Compound & Space group & System & Theory & Remark & Result \\
\hline
amorphous Si0.6Y0.4N1.2 on Ga2AsSb & - & - & ML-r2SCAN with hybrid band edges & a learned potential made the glass; this method failed a lab check & conduction band offset (Si$_{0.6}$Y$_{0.4}$N$_{1.2}$ minus Ga$_{2}$AsSb) 1.90 eV \\
Ag2 Rb2 Te4 U1 & C2/m & - & ML-r2SCAN+rVV10 & without LO-TO splitting & highest-frequency Γ mode without LO–TO splitting 163 cm⁻¹ \\
Bi4 Cu4 S9 & Pnma & - & ML-hybrid DFT (HSE06) & without LO-TO splitting & highest-frequency Γ mode without LO–TO splitting 346 cm⁻¹ \\
PdS$_{2}$ monolayer/PdTe$_{2}$ & - & - & ML-r2SCAN+rVV10 with HSE06 band edges & this method failed a lab check & n-type barrier height 0.73 eV \\
Cu1 Gd1 La1 O6 Ti1 & P2$_{1}$ & (001) surface plane & ML-r2SCAN+U & - & VBM depth below vacuum 5.77 eV \\
Pt6 Sb1 Zn1 & Fm$\bar{3}$m & (100) surface plane & ML-DFT (r2SCAN) & - & WF 4.85 eV \\
a-Zr-Cu (34 at.% Cu, balance Zr) & - & - & ML-DFT (r2SCAN) & a learned potential made the glass; the modulus is about 15% above a fully relaxed glass's & modulus of elasticity 71 GPa \\
In1 Mg2 N3 Zn1 & P6$_{3}$/mmc & (10$\bar{1}$0) surface plane & ML-DFT (r2SCAN) & - & VBM depth below vacuum 4.20 eV \\
C10H10Cl2O3 & P21 & - & ML-r2SCAN+rVV10 & - & average electron effective mass 7.6 m0 \\
Co3 Sn1 W3 & I4/mmm & - & ML-DFT (r2SCAN) & - & plasma energy 2.95 eV \\
Mn4Sn7 & P3121 & Mn and Sn on each other's sites, charge: 0 & ML-DFT (r2SCAN) & - & antisite pair formation energy (nearby sites) 1.11 eV \\
K2HfSi2O7 & P-1 & O vacancy & ML-DD-RSH-CAM & further charges may be stable & ε(0/-) − E$_{v}$ 8.16 eV \\
ordered Ba$_{0.625}$Sr$_{0.125}$Ca$_{0.25}$ & Pmc2$_{1}$ & (010) surface plane & ML-DFT (r2SCAN) & - & r²SCAN ΔE$_{ads}$(O) -2.87 eV \\
As6 Ca2 Fe6 La1 & I4/mmm & - & ML-DFT (r2SCAN) & - & bulk modulus K 67 GPa \\
Ba2 F1 O3 Sc1 & P4/nmm & (100) surface plane, from the bulk band edges & ML-DFT (r2SCAN) & - & VBM depth below vacuum 4.04 eV \\
Cs1 Er1 S4 Si1 & P2$_{1}$2$_{1}$2$_{1}$ & - & ML-hybrid DFT (HSE06) & - & electronic dielectric constant 4.15 \\